Rough figures, taken from calculations and perturbed at random.

Checked the approximate PBE0 transition level above valence band (+1/0) for a nearest-neighbor Si_{Al}–Mg_{Al} pair in rhombohedral LaAlO3 (R-3c, No. 167) and got 0.33 eV.
The approximate HSE06 number for the transition level above valence band (0/-1) of a nearest-neighbor V_{O}–V_{O} pair in hexagonal GeO2 is 5.40 eV.
Estimated transition level above valence band (+1/0) for a nearest-neighbor Y_{Al}–Sc_{Al} pair in w-AlN (approximate PBE0): about 0.29 eV.
When a nearest-neighbor Zr_{Ga}–Li_{Ga} pair in beta-Ga2O3 (C2/m, No. 12) is treated with approximate PBE0, the transition level above valence band (0/-1) is 1.57 eV.
Method: approximate r2SCAN; property: transition level above valence band (+2/+1); structure: a nearest-neighbor Hf_{Al}–Cl_{O} pair in α-Al2O3; value: about 5.51 eV.
The transition level above valence band (+2/0) for a nearest-neighbor V_{O}–V_{Hf} pair in tetragonal HfSiO4 (I4_1/amd, No. 141) (remark: the host may rearrange around v_Hf–v_O(+2)), according to approximate HSE06, is about 0.82 eV.
In the approximate HSE06 description of a nearest-neighbor C_{O}–C_{O} pair in low quartz (SiO2) (remark: C_O–C_O(-2) has rearranged away from the named sites; C_O–C_O(-4) may not be converged), the transition level above valence band (-2/-4) is 7.98 eV.
With approximate PBE0, the transition level above valence band (-2/-3) for a nearest-neighbor V_{O}–W_{Hf} pair in baddeleyite-type HfO2 (remark: some electrons of W_Hf–v_O(-3) may be the host's own) is about 5.42 eV.
For Si on B's site next to a vacancy of B in h-BN (P63/mmc), the transition level above valence band (0/-1) expected from approximate PBE0 is 3.5 eV.
